{"compound": "Pr4NTe3Cl3", "space_group": "P63mc", "method": "ML-r2SCAN", "vibrational free energy (600 K) [meV/atom]": -189}